Estimated by a model fitted to DFT

monoclinic zirconia, complex of Ta incorporated on the Zr sublattice and Te incorporated on the O sublattice / ML-estimated HSE06 hybrid DFT / binding energy (positive if they attract) (Fermi level at the host's own trapped hole's level): -0.8 eV
monoclinic hafnium oxide (P2₁/c), complex of Mn incorporated on the Hf sublattice and a F interstitial defect / ML-HSE06 hybrid DFT / binding energy (positive if they attract) (Mn_Hf(0) + F_i(-1) → Mn_Hf–F_i(-1)): 0.46 eV
alpha-alumina (R3̄c), complex of Hf incorporated on the Al sublattice and Li incorporated on the Al sublattice / ML-predicted HSE06 hybrid DFT / binding energy (positive if they attract) (Hf_Al(+1) + Li_Al(0) → Hf_Al–Li_Al(+1)): 0.62 eV
gallium arsenide (GaAs), complex of La incorporated on the Ga sublattice and Si incorporated on the As sublattice / ML-HSE06 hybrid DFT / binding energy (positive if they attract) (between neutral defects): 0.17 eV
wurtzite GaN (P63mc), S on N's site next to interstitial Fe / surrogate HSE06 hybrid DFT / binding energy (positive if they attract) (S_N(+1) + Fe_i(0) → S_N–Fe_i(+1)): 0.03 eV
wurtzite ZnO (P63mc), Br on O's site next to interstitial C / ML-predicted HSE06 hybrid DFT / binding energy (positive if they attract) (Br_O(+1) + C_i(+1) → Br_O–C_i(+2)): -0.73 eV
4H-silicon carbide (P6₃mc), complex of Ti incorporated on the Si sublattice and a native C interstitial / estimated HSE06 hybrid DFT / binding energy (positive if they attract) (Fermi level at mid-gap): 1.17 eV
beta-gallium oxide (C2/m), complex of Mg incorporated on the Ga sublattice and Mo incorporated on the Ga sublattice / ML-estimated HSE06 hybrid DFT / binding energy (positive if they attract) (Fermi level at the conduction band's bottom): 0.02 eV
beta-silicon nitride (P6₃/m), complex of Ge incorporated on the Si sublattice and a Li interstitial defect / ML-estimated HSE06 hybrid DFT / binding energy (positive if they attract) (Ge_Si(0) + Li_i(+1) → Ge_Si–Li_i(+1)): 0.09 eV
c-boron nitride, complex of Nb incorporated on the B sublattice and a Na interstitial defect / ML-predicted HSE06 hybrid DFT / binding energy (positive if they attract) (Nb_B(-1) + Na_i(0) → Nb_B–Na_i(-1)): 2.85 eV
zinc-blende ZnS (F-43m), C on S's site next to a vacancy of S / estimated HSE06 hybrid DFT / binding energy (positive if they attract) (between neutral defects): 2.42 eV
HfZrO4 (Pc), Be on Hf's site next to Sr on Zr's site, an ordered alloy / surrogate HSE06 hybrid DFT / binding energy (positive if they attract) (Fermi level at the host's own trapped hole's level): 1.04 eV
CuAu-type In₀.₅Ga₀.₅As, complex of C incorporated on the Ga sublattice and Hf incorporated on the Ga sublattice, an ordered alloy / ML-predicted HSE06 hybrid DFT / binding energy (positive if they attract) (Fermi level at the conduction band's bottom): -0.03 eV
alpha-quartz silica (P3₂21), complex of Ba incorporated on the Si sublattice and a Li interstitial defect / ML-predicted HSE06 hybrid DFT / binding energy (positive if they attract) (between neutral defects): 7.04 eV
2H-tungsten diselenide (P6₃/mmc), complex of Si incorporated on the W sublattice and a vacancy on the Se sublattice / estimated HSE06 hybrid DFT / binding energy (positive if they attract) (Si_W(0) + v_Se(0) → Si_W–v_Se(0)): 0.34 eV
bixbyite yttrium oxide, complex of a Cl interstitial defect and a Li interstitial defect / surrogate HSE06 hybrid DFT / binding energy (positive if they attract) (between neutral defects): 3.26 eV
2H-molybdenum disulfide (P6₃/mmc), complex of Br incorporated on the S sublattice and C incorporated on the S sublattice / ML-predicted HSE06 hybrid DFT / binding energy (positive if they attract) (between neutral defects): 1.34 eV
CaF2 (Fm-3m), I on F's site next to P on F's site / ML-estimated HSE06 hybrid DFT / binding energy (positive if they attract) (I_F(0) + P_F(+2) → I_F–P_F(+2)): 2.55 eV
magnesium oxide (MgO), complex of Cl incorporated on the O sublattice and Ti incorporated on the Mg sublattice / ML-estimated HSE06 hybrid DFT / binding energy (positive if they attract) (Fermi level at mid-gap): -0.36 eV
IGZO (InGaZnO₄) (P2/m), complex of Sc incorporated on the Ga sublattice and a Zn-on-Ga antisite, an ordered alloy / ML-predicted HSE06 hybrid DFT / binding energy (positive if they attract) (between neutral defects): 0.07 eV
aluminum nitride (AlN), complex of As incorporated on the N sublattice and Mn incorporated on the Al sublattice / surrogate HSE06 hybrid DFT / binding energy (positive if they attract) (As_N(+1) + Mn_Al(+1) → As_N–Mn_Al(+2)): 1.31 eV
gallium phosphide (GaP), complex of Nb incorporated on the Ga sublattice and O incorporated on the P sublattice / ML-predicted HSE06 hybrid DFT / binding energy (positive if they attract) (Fermi level at the valence band's top): -0.51 eV
zircon-type hafnium silicate, complex of Nb incorporated on the Si sublattice and a N interstitial defect / ML-HSE06 hybrid DFT / binding energy (positive if they attract) (Nb_Si(-1) + N_i(-2) → Nb_Si–N_i(-3)): 0.2 eV
rutile tin dioxide, complex of La incorporated on the Sn sublattice and Li incorporated on the Sn sublattice / estimated HSE06 hybrid DFT / binding energy (positive if they attract) (La_Sn(0) + Li_Sn(+1) → La_Sn–Li_Sn(+1)): 2.21 eV
zincblende Si₀.₅Ge₀.₅, complex of In incorporated on the Si sublattice and Pt incorporated on the Si sublattice, an ordered alloy / ML-estimated HSE06 hybrid DFT / binding energy (positive if they attract) (between neutral defects): 0.48 eV
diamond (carbon), complex of substitutional Si and a N interstitial defect / surrogate HSE06 hybrid DFT / binding energy (positive if they attract) (Fermi level at the valence band's top): 0.74 eV
tetragonal SrTiO3 (I4/mcm), Sr on O's site next to Zr on Ti's site / ML-HSE06 hybrid DFT / binding energy (positive if they attract) (Sr_O(+6) + Zr_Ti(0) → Sr_O–Zr_Ti(+6)): 0.14 eV
Cu2O (Pn-3m), Sb on Cu's site next to interstitial Na / estimated HSE06 hybrid DFT / binding energy (positive if they attract) (Fermi level at the valence band's top): -1.06 eV
ZnTe (F-43m), vacancy of Te next to a vacancy of Zn / ML-estimated HSE06 hybrid DFT / binding energy (positive if they attract) (v_Te(+2) + v_Zn(-2) → v_Te–v_Zn(0)): 1.7 eV
bixbyite scandium oxide, complex of I incorporated on the O sublattice and P incorporated on the O sublattice / ML-predicted HSE06 hybrid DFT / binding energy (positive if they attract) (I_O(+1) + P_O(+7) → I_O–P_O(+8)): -0.75 eV
rhombohedral lanthanum aluminate (R3̄c), complex of N incorporated on the O sublattice and a Fe interstitial defect / ML-estimated HSE06 hybrid DFT / binding energy (positive if they attract) (N_O(0) + Fe_i(+3) → N_O–Fe_i(+3)): 0.96 eV
zinc-blende CdTe (F-43m), W on Cd's site next to Zn on Cd's site / ML-HSE06 hybrid DFT / binding energy (positive if they attract) (W_Cd(+1) + Zn_Cd(0) → W_Cd–Zn_Cd(+1)): 0.07 eV